Estimated by a model fitted to DFT

Crystal  Case  Method  Pairing energy (Ni_Hf^{2-} + Si_Hf^{2-} ⇌ (Ni_Hf-Si_Hf)^{4-}, > 0 is attractive) [eV]
monoclinic hafnium dioxide  Si_Hf-Ni_Hf pair  estimated HSE06  -0.04